Surrogate-model predictions

Q: What does estimated HSE06 give for Sr substituting for La and Si substituting for O on neighbouring sites in hexagonal La2O3 (remark: shallow levels aren't counted)?
A: The ε(+5/+3) above the valence band maximum is 2.44 eV.

Q: What does ML-predicted HSE06 give for a B atom occupying a Ge site beside substitutional Ag on the Ge sublattice in Ge-I?
A: The fixed-charge binding energy for Ag_Ge(-1) + B_Ge(-1) → Ag_Ge–B_Ge(-2) is -0.11 eV.

Task: estimate the estimated HSE06 result for a complex of Na in place of one Ga atom and Ti at a Ga site in ZB GaAs (remark: shallow levels aren't counted).
Answer: 0/-1 charge-state transition energy above the VBM 0.04 eV

Q: What does estimated HSE06 give for Ca in place of one Al atom paired with a Hf atom occupying an Al site in corundum (Al2O3)?
A: The energy lowering upon pairing, Ca_Al(-1) + Hf_Al(+1) → Ca_Al–Hf_Al(0) is 0.72 eV.